Surrogate-model predictions

Task: estimate the ML-predicted r2SCAN+rVV10 result for a Cu3NbSe4(110)/MgAl2O4(110) stack.
Answer: work of separation 0.99 J/m²

Q: What does ML-predicted r2SCAN+rVV10 give for a Nb3S4(10-10)/NdCd(100) stack?
A: The work of separation is 2.25 J/m².